Machine-learning estimates for materials that may not exist (not first-principles results).

crystal; symmetry; theory; result
Rb9Y3O2; P-3m1; ML-r2SCAN meta-GGA; volume-normalized absorption cross section of a small nanosphere in water (400–700 nm) 55.2 μm²/μm³
NbS₃ (niobium trisulfide); P1̄, No. 2; ML-r2SCAN+rVV10; longitudinal speed of sound 4.52 km s⁻¹
LaPb₃; P6₃/mmc, No. 194; ML-r2SCAN meta-GGA; Poisson's ratio 0.375
Ga4NiMn3H12; Aea2; ML-r2SCAN+U shifted to the HSE06 gap; static refractive index n(0) 2.70
CsIr2As2; I4/mmm; ML-r2SCAN meta-GGA; smallest intraband plasma frequency 1.38 eV
Ba₂MgF₆; Cmce, No. 64; ML-r2SCAN meta-GGA; F_vib(298 K) 0 meV atom⁻¹
Sr₂CdMoO₆; P2₁/c, No. 14; ML-r2SCAN meta-GGA; μ_0M_s 0.006 T
RbBa3In7Te8; Cmcm; ML-DD-r2SCANH with spin-orbit coupling; DD-r2SCANH minimum direct gap minus fundamental gap 0.034 eV